Learned estimates of DFT results for known or invented materials.

[an ML model of a dielectric-dependent hybrid + SOC] LaₓY₁₋ₓScO₃ (x = 0.5)/PbTiO₃ heterojunction on SrTiO₃(001) (remark: this method failed a lab check): conduction-band offset (PbTiO₃ minus La₀.₅Y₀.₅ScO₃) = -2.91 eV
[ML-r2SCAN with HSE06's shift] amorphous tantalum niobium gallium oxide (Ta₀.₇₂Nb₀.₁₆Ga₀.₁₂O₂.₃₈) (remark: a learned potential made the glass; this method failed a lab check): estimated optical band gap Eg from the Tauc plot = 4.50 eV
[ML-DFT (r2SCAN)] amorphous tin aluminum silicon tungsten oxide (Sn₀.₄₁Al₀.₂₇Si₀.₂W₀.₁₂O₁.₉₈₅) (remark: a learned potential made the glass): static k value = 10.0
[ML-r2SCAN+rVV10] monolayer SnS on RhTe2: unrelaxed separation energy per unit area = 0.40 J/m²
[ML-DFT (r2SCAN)] AgC6F5 in P-1: bulk modulus = 13.5 GPa
[ML-r2SCAN+rVV10] Mg(0001) on LiCl(001) (rock salt structure) (remark: this method failed a lab check): interfacial work of separation = 0.19 J/m²
[ML-DFT (r2SCAN)] amorphous In71Ga22Sn7 oxide (remark: a learned potential made the glass): static k value = 15.2
[ML-hybrid DFT (HSE06)] Na2 S4 Se1 in Pnma: estimated VBM–CBM gap = 2.52 eV